Estimates, from a fitted model

Columns: ML-estimated unit-cell parameter a [angstroms]; ML-estimated polycrystalline shear modulus [gigapascals]
cubic Sc₀.₂₈Ti₀.₇₂Al₃ (Pm-3m, no. 221) = 4.13, 75
GaAl3Cl12 (P3112) = 8.4, 5.1
tetragonal Yb₀.₄Tb₀.₆VO₄ (I4₁/amd, no. 141) = 7.4, 52
rhombohedral RhAu₄ (R-3m, no. 166) = 4.19, 37.3
Tb2Au2Si (P4/mbm) = 7.8, 44.4
PH5BiNSe5 (P43212) = 7.9, 9.2
trigonal Nb₀.₃₉Sn₀.₆₁Se₂ (P-3m1, no. 164) = 3.83, 20.2
cubic HfGaRuNbO₄ (Fm-3m, no. 225) = 5.62, 78
hexagonal Eu₃Se₄S₁₂F (P6₃, no. 173) = 11.3, 12.9
tetragonal MnAlTe₄Ga (I-42m, no. 121) = 6.14, 17.7
hexagonal SrNa(ReO₄)₃ (P6₃/m, no. 176) = 8.8, 17.3
cubic Ce₂₁Mn₈Bi₇Ti₁₂ (Fm-3m, no. 225) = 11.4, 23.1
hexagonal BaSb (P6₃/mmc, no. 194) = 8.1, 16.9
trigonal PdTeS (P-3m1, no. 164) = 3.91, 20.7
hexagonal O₁₉Ta₆W₂ (P6₃/mcm, no. 193) = 6.4, 88
rhombohedral YH₆Ir₃ (R32, no. 155) = 6.3, 44.0